Machine-learning estimates, not calculations

At the ML-estimated HSE06 level, the silver-sodium pair (Ag_Hf–Na_i) in baddeleyite-type HfO2 (remark: shallow levels aren't counted) shows a transition level below conduction band (+1/0) of 5.16 eV.
At the ML-HSE06 level, the niobium-zinc pair (Nb_Al–Zn_Al) in rhombohedral AlLaO3 (remark: shallow levels aren't counted) shows a transition level below conduction band (0/-1) of 0.75 eV.
At the estimated HSE06 level, the nitrogen-beryllium pair (N_O–Be_i) in β-Ga2O3 (space group C2/m, #12) (remark: shallow levels aren't counted) shows a transition level below conduction band (+3/+1) of 3.24 eV.
According to surrogate HSE06, the iron-phosphorus pair (Fe_Si–P_Si) in alpha-quartz SiO2 (remark: shallow levels aren't counted) has a transition level below conduction band (0/-2) of 1.06 eV.
According to ML-HSE06, the magnesium-vacancy pair (Mg_La–V_La) in hexagonal La2O3 (space group P-3m1, #164) (remark: shallow levels aren't counted) has a transition level below conduction band (-2/-4) of 3.48 eV.